Estimates for ideal, clean interfaces

ScAl3 (100) [Pm-3m]/ScRh3 (100) [Pm-3m] stack / ML-estimated r2SCAN+rVV10 / interface separation energy 6.45 J m-2